Ag₂Ga₂PSSbTe in P1, T/K = 300; ML-r²SCAN; isotopically pure lattice thermal conductivity 1.0 W/(m K)
Ta₃Sb–Ge(111) interface; ML-r2SCAN with HSE06 band edges (remark: this method failed a lab check); electron barrier 0.6 eV
1L MoS₂ in contact with Hf(0001); ML-r2SCAN+rVV10; unrelaxed work of separation 3.2 J/m²
GaIn(BiO3)2 in C2, (111) surface; ML-r²SCAN; surface energy 0.8 J/m2
VIr3 on AlGaAs2(001); ML-r²SCAN; interface energy 1.1 J/m²
GaTe3 in R-3m, (02-21) surface; ML-r²SCAN; surface energy 0.1 J/m2
AsCaCu in P6̄m2; ML-r²SCAN; energy of formation -0.9 eV/atom
Sc₂SnZn (110) in P4/mmm; ML-r²SCAN; adsorption energy of F by r2SCAN -2.6 eV